Estimated by a model fitted to DFT

surrogate r2SCAN+rVV10 run on I41/amd HfSiO4(100)/Pmmm KAuO2(011) stack finished: ideal work of separation = 0.81 J/m^2
surrogate r2SCAN+rVV10 run on P63/mmc Cr2AlC(0001)/R-3m TlSbTe2(11-20) stack (remark: this method failed a lab check: work of separation) finished: ideal work of separation = 2.29 J/m^2
surrogate r2SCAN+rVV10 run on P4/mmm NbIr(110)/Fm-3m Na2O(111) stack (remark: this method failed a lab check: work of separation) finished: ideal work of separation = 1.37 J/m^2
surrogate r2SCAN+rVV10 run on P4/mmm MnAl(001) on Fm-3m TiN(100) finished: ideal work of separation = 2.17 J/m^2
surrogate r2SCAN+rVV10 run on P-3m1 Ta2C(10-10)/I41/amd Mg2NF(101) stack (remark: this method failed a lab check: work of separation) finished: ideal work of separation = 1.78 J/m^2
surrogate r2SCAN+rVV10 run on Fddd TiGe2(010) on Im-3m Li(110) finished: ideal work of separation = 1.64 J/m^2
surrogate r2SCAN+rVV10 run on Fm-3m TiN(100) on P63/mmc Zr2InN(0001) finished: ideal work of separation = 2.96 J/m^2
surrogate r2SCAN+rVV10 run on Im-3m Nb(110) on Pm-3m MgAg(100) finished: ideal work of separation = 2.63 J/m^2
surrogate r2SCAN+rVV10 run on P-43m Cu3VSe4(110) on P-6m2 GaSe(0001) finished: ideal work of separation = 0.35 J/m^2
surrogate r2SCAN+rVV10 run on P-6m2 WN(10-10) on Pnnm PtGe2(101) finished: ideal work of separation = 1.3 J/m^2
surrogate r2SCAN+rVV10 run on R-3m Sb(0001)/P21/c TaON(100) stack (remark: this method failed a lab check: work of separation) finished: ideal work of separation = 0.4 J/m^2
surrogate r2SCAN+rVV10 run on I41/a AgTcO4(001)/Cmc21 K2Se3(010) stack finished: ideal work of separation = 0.6 J/m^2
surrogate r2SCAN+rVV10 run on I4/mcm CoSn2(101) on I4/mmm TaNi2(001) finished: ideal work of separation = 3.17 J/m^2
surrogate r2SCAN+rVV10 run on Pbcn Mo2C(010)/Fm-3m PtSn2(111) stack finished: ideal work of separation = 2.42 J/m^2
surrogate r2SCAN+rVV10 run on Nb(110) on Mg-ended KMgF3(001) (cubic perovskite structure) (remark: this method failed a lab check: a work of adhesion's change between two substrates) finished: ideal work of separation = 0.61 J/m^2
surrogate r2SCAN+rVV10 run on Pnnm Pd2B(101)/R-3 ZnSnF6(01-12) stack (remark: this method failed a lab check: work of separation) finished: ideal work of separation = 0.5 J/m^2